Neural-network predictions for real and hypothetical materials.

Task: estimate the ML-HSE06 hybrid DFT result for rhombohedral AgScF6 (R-3, no. 148).
Answer: estimated band gap 3.2 eV

Q: What does ML-HSE06 hybrid DFT give for monoclinic Ca2PtAlO6 (P2_1/c, no. 14)?
A: The estimated band gap is 0.0 eV.

Q: What does ML-HSE06+D3 give for CsGaTe2 (I-42d)?
A: The estimated band gap is 2.2 eV.

Task: estimate the ML-HSE06 hybrid DFT result for monoclinic Sm3OSF5 (Pm, no. 6) (remark: 4f levels left out).
Answer: estimated band gap 4.8 eV

Q: What does ML-HSEsol give for monoclinic Nd2YAg2SCl9 (C2/m, no. 12) (remark: 4f levels left out)?
A: The estimated band gap is 4.0 eV.

Q: What does ML-HSE06 hybrid DFT give for hexagonal KBeH3 (P6_3/mmc, no. 194)?
A: The estimated band gap is 4.1 eV.

Q: What does ML-HSE06 hybrid DFT give for Mn2As2Au2S3O3 (P4/m)?
A: The estimated band gap is 1.5 eV.

Q: What does ML-HSE06 hybrid DFT give for monoclinic Sm(HCO2)3 (Cm, no. 8) (remark: 4f levels left out)?
A: The estimated band gap is 5.6 eV.

Q: What does ML-HSE06 hybrid DFT give for monoclinic Eu2Zn2P3 (C2/m, no. 12)?
A: The estimated band gap is 0.1 eV.

Task: estimate the ML-HSE06 hybrid DFT result for monoclinic CuNiTe3 (C2/m, no. 12).
Answer: estimated band gap 0.0 eV

Task: estimate the ML-HSE06 hybrid DFT result for orthorhombic SrNb2O4 (Pmm2, no. 25).
Answer: estimated band gap 1.8 eV

Task: estimate the ML-HSE06 hybrid DFT result for CsRbIn2IBr7 (P-1).
Answer: estimated band gap 3.6 eV